crystal  symmetry  case  method  remark  result
amorphous Si49Ca24La18B9 oxynitride with 42% N  -  -  ML-r2SCAN+rVV10  a learned potential made the glass  gravimetric density 3.61 g/cc
In0.5Ga0.5As/In0.75Al0.25P on InP(110)  -  -  ML-HSE06 + spin-orbit coupling  this method failed a lab check  barrier height for electrons going from the first layer to the second layer 0.51 eV
Zn2Ga4FeIr7W  P6322  -  ML-r2SCAN  -  Drude plasma energy ħΩ_p 2.98 eV
Ru (0001) coating on KCl (110)  -  -  ML-r2SCAN+rVV10 with HSE06 band edges  -  electron barrier height 2.53 eV
Y2Sc4C3S3  C2/c  -  ML-r2SCAN  -  hole effective mass 0.40 m0
Nb3Ga on a CdSe (0001) substrate  -  -  ML-r2SCAN  -  interfacial energy per unit area (γ_int) 0.18 J m-2
CaTiSe3  R-3  neutral vacant selenium site, Se-rich  ML-r2SCAN+rVV10  -  formation enthalpy 2.96 eV
CdSnAs2  I-42d  -  ML-r2SCAN+rVV10  -  K0 57 GPa
amorphous Ge24Te29Se25Sb22  -  -  ML-r2SCAN with HSE06's shift  a learned potential made the glass; this method failed a lab check  predicted optical gap E_opt from Tauc extrapolation 0.78 eV
Pb2TiS4  Pbam  neutral vacant lead site, Pb-rich  ML-r2SCAN+rVV10  -  formation enthalpy 2.21 eV
Nb4N5 on a CdTe (001) substrate  -  -  ML-r2SCAN with HSE06 band edges  this method failed a lab check  electron barrier height 0.44 eV
Mo3Si/amorphous SiO2 stack  -  -  ML-r2SCAN  a learned potential made the glass; this method failed a lab check  eWF 4.12 eV
SrZrO3/AgTaO3 on SrZrO3(001)  -  -  an ML model of a dielectric-dependent hybrid + spin-orbit coupling  this method failed a lab check  barrier height for holes going from the first layer to the second layer -1.05 eV
IrSiB2As4O13  P21  -  ML-HSE06  -  static εr 5.11
HfTi9Ge3O26  P-1  -  ML-r2SCAN  without LO-TO splitting  maximum zone-center phonon frequency (no LO-TO splitting) 846 1/cm
GeUO4  R-3  at 300 K  ML-r2SCAN  -  isotopically pure κph 9.3 W m⁻¹ K⁻¹
(Ga,Eu)Ox-inserted amorphous SiO2/HfO2 (inserted cations: 75% Ga, 25% Eu)  -  -  ML-r2SCAN  a learned potential made the glass; this method failed a lab check; the HfO2 is largely crystalline  threshold voltage shift -0.046 V
monolayer MoSe2 on NbC(100)  -  -  ML-r2SCAN+rVV10  -  work per unit area to rigidly separate the interface 0.67 J m-2
RuAl12 (02-21)  R-3  -  ML-RPBE  -  E_ads(C) from RPBE 2.17 eV
Al2Mo3N6  P63/mcm  -  ML-r2SCAN  -  ΔHf -0.98 eV/atom
Rb4HgP2S8  P-1  at 300 K  ML-r2SCAN+rVV10  -  isotopically pure κph 0.40 W m⁻¹ K⁻¹
Al2GeO2N2  Imma  -  ML-r2SCAN+rVV10  -  K0 244 GPa
SrPt2Ca2B  P4/mmm  interstitial platinum (Pt(i)) diffusion, path: the easiest  ML-r2SCAN on a learned potential's paths  -  activation energy for migration 0.62 eV
TiO2-Ga2O3-SnO2 glass (26.6 mol% Ga2O3 and 12.7 mol% SnO2, balance TiO2)  -  -  ML-r2SCAN+rVV10  a learned potential made the glass  per-atom formation energy -2.65 eV/atom